Rough figures, taken from calculations and perturbed at random

approximate r2SCAN meta-GGA predicts that Sb hopping between interstitial positions in monoclinic Ga2O3 in No. 12 (β-phase, q=+5) (remark: r2SCAN's barrier changed by +0.42 eV from the smaller supercell to the larger, so it may not be converged in the cell's size; In r2SCAN a form with the displaced host atom further from the guest, or the host further rearranged, lies up to 0.7 eV below the lowest compact form; The r2SCAN search in 90 sites also met a path whose top is at only about 1.3 eV) has a migration barrier Em in the [0 0 1] direction of 2.25 eV.
approximate r2SCAN meta-GGA gives Na migration by the interstitial mechanism in HfO2 in Pca21 (polar orthorhombic, charge +1) (remark: 2 of the search's elastic bands or relaxations gave no result, which could hide a lower path) a migration barrier Em in the [0 0 1] direction of 1.74 eV.
approximate r2SCAN meta-GGA predicts that S migration by the vacancy mechanism in InP in F-43m (zinc-blende, on P's site, paired with a vacancy of P, charge +2) (remark: The guest and the vacancy have formal charges of one sign, so they may repel, and be kept together only by the definition) has a migration energy (Em) for three-dimensional transport of 1.99 eV.
approximate r2SCAN meta-GGA predicts that migration of the In_Zn–Vac_Zn pair in cubic ZnS in No. 216 (zinc-blende, q=-1) has a migration energy (Em) for three-dimensional transport of 1.49 eV.
approximate r2SCAN meta-GGA gives Mg hopping between interstitial positions in monoclinic Al2O3 in No. 12 (θ-phase, q=+2) a migration barrier Em in the [0 1 0] direction of 0.88 eV.
approximate r2SCAN meta-GGA gives Ta hopping between interstitial positions in monoclinic ZrO2 in No. 14 (monoclinic, q=+2, unpaired electrons: 1) a migration barrier Em in the [1 0 1] direction of 2.58 eV.
approximate r2SCAN meta-GGA gives Br hopping between interstitial positions in hexagonal GaN in No. 186 (wurtzite, q=-1) a migration energy (Em) for three-dimensional transport of 0.86 eV.
approximate r2SCAN meta-GGA predicts that migration of the N_O–Vac_O pair in cubic Y3Al5O12 in No. 230 (garnet, q=+1) has a migration energy (Em) for three-dimensional transport of 1.63 eV.
approximate HSE06 hybrid DFT predicts that Ge hopping between interstitial positions in hexagonal Si3N4 in No. 176 (β-phase, q=+2) has a migration barrier Em in the [0 0 1] direction of 0.08 eV.
approximate r2SCAN meta-GGA gives Pt migration by the interstitial mechanism in In2O3 in Ia-3 (bixbyite, charge +2) (remark: r2SCAN's barrier changed by +0.32 eV from the smaller supercell to the larger, so it may not be converged in the cell's size) a migration energy (Em) for three-dimensional transport of 1.22 eV.
approximate r2SCAN meta-GGA gives N migration by the vacancy mechanism in GeO2 in P3121 (α-quartz, on O's site, paired with a vacancy of O, charge +1) (remark: r2SCAN's barrier changed by -0.34 eV from the smaller supercell to the larger, so it may not be converged in the cell's size; In r2SCAN a form with the empty site further from the guest, or the host further rearranged, lies up to 1.4 eV below the lowest compact form; The r2SCAN search in 243 sites also met a path whose top is at only about 2.0 eV) a migration energy (Em) for three-dimensional transport of 2.91 eV.
approximate r2SCAN meta-GGA gives N migration by the interstitial mechanism in SiC in F-43m (3C, charge +1, unpaired electrons: 2) (remark: If the spin changes on the way, to 0 unpaired electrons, the barrier in r2SCAN could be as low as 1.42 eV; If the spin changes on the way, to 0 unpaired electrons, the barrier in HSE06 could be as low as 1.19 eV) a migration energy (Em) for three-dimensional transport of 2.3 eV.
approximate r2SCAN meta-GGA gives Hf migration by the vacancy mechanism in TiO2 in I41/amd (anatase, on Ti's site, paired with a vacancy of Ti, charge -4) (remark: The r2SCAN search in 216 sites also met a path whose top is at only about 2.3 eV) an E_mig within the (1 0 -1) plane of 2.71 eV.
approximate r2SCAN meta-GGA gives migration of the Cl_O–Vac_O pair in tetragonal ZrSiO4 in No. 141 (zircon-type, q=+1) (remark: At the highest saddle the closed shell isn't the lowest electronic state) a migration energy (Em) for three-dimensional transport of 3.26 eV.
approximate r2SCAN meta-GGA gives migration of the Zn_Al–Vac_Al pair in cubic AlAs in No. 216 (zinc-blende, q=-4) (remark: The guest and the vacancy have formal charges of one sign, so they may repel, and be kept together only by the definition) a migration energy (Em) for three-dimensional transport of 1.73 eV.
approximate r2SCAN meta-GGA gives Ta hopping between interstitial positions in cubic GaP in No. 216 (zinc-blende, q=+2, unpaired electrons: 3) (remark: If the spin changes on the way, to 1 unpaired electrons, the barrier in r2SCAN could be as low as 1.89 eV; If the spin changes on the way, to 1 unpaired electrons, the barrier in HSE06 could be as low as 2.06 eV) a migration energy (Em) for three-dimensional transport of 2.05 eV.
approximate r2SCAN meta-GGA predicts that migration of the C_O–Vac_O pair in hexagonal ZnO in No. 186 (wurtzite, q=0) has a migration energy (Em) for three-dimensional transport of 1.72 eV.
approximate r2SCAN meta-GGA predicts that N hopping between interstitial positions in cubic Pt in No. 225 (fcc) has a migration energy (Em) for three-dimensional transport of 1.93 eV.
approximate r2SCAN meta-GGA predicts that migration of the Zr_Ta–Vac_Ta pair in cubic TaC in No. 225 (rock-salt) has a migration energy (Em) for three-dimensional transport of 5.27 eV.
approximate HSE06 hybrid DFT predicts that migration of the P_As–Vac_As pair in cubic BAs in No. 216 (zinc-blende, q=+1) (remark: r2SCAN's barrier changed by +0.53 eV from the smaller supercell to the larger, so it may not be converged in the cell's size; The final single points moved r2SCAN's barrier by -0.16 eV, so it depends on the k-points, or on which electronic state a run finds; In r2SCAN the search met a form with two or more host atoms on other elements' sites, 4.3 eV under the path's top; In r2SCAN a state with 2 unpaired electrons is lower at the lowest form or the saddle, and no path was calculated in it) has a migration energy (Em) for three-dimensional transport of 5.46 eV.
approximate r2SCAN meta-GGA gives He hopping between interstitial positions in cubic W in No. 229 (bcc) a migration energy (Em) for three-dimensional transport of 0.45 eV.
approximate r2SCAN meta-GGA gives In migration by the interstitial mechanism in CaF2 in Fm-3m (fluorite-type, charge +1) (remark: r2SCAN's barrier changed by -0.34 eV from the smaller supercell to the larger, so it may not be converged in the cell's size) a migration energy (Em) for three-dimensional transport of 1.63 eV.
approximate r2SCAN meta-GGA predicts that migration of the Hf_Sc–Vac_Sc pair in cubic Sc2O3 in No. 206 (bixbyite, q=-2) has a migration energy (Em) for three-dimensional transport of 3.72 eV.
approximate HSE06 hybrid DFT predicts that P hopping between interstitial positions in cubic MgO in No. 225 (rock-salt, q=+3) has a migration energy (Em) for three-dimensional transport of 1.03 eV.